crystal  space group  functional  result
NZP-type SrZr₄(PO₄)₆  -  ML-r2SCAN  mean phonon frequency 485 cm⁻¹
BaZnCu₄Sn  P6₃/mcm, #193  ML-r2SCAN  Fermi-level density of states 0.377 per eV per atom
Sr₇Ca₂Mg₇Ge₁₄Bi₇  Immm, #71  ML-r2SCAN  Fermi-level density of states 0.218 per eV per atom
K2Ba2FeNb3O12  R3m  ML-r2SCAN+U  mass density 5.60 g/cm3
MgAlGe  P2/m, #10  ML-r2SCAN  ħω_p (max) 6.96 eV
RhSi₃  P4₂/mnm, #136  ML-r2SCAN+rVV10  magnetization M 0.000 μB per atom
Mg₂In₂Se₃S₂  P-3m1, #164  ML-HSE06  optical refractive index 2.39
InSc2F9  P321  ML-r2SCAN  mean phonon frequency 279 cm⁻¹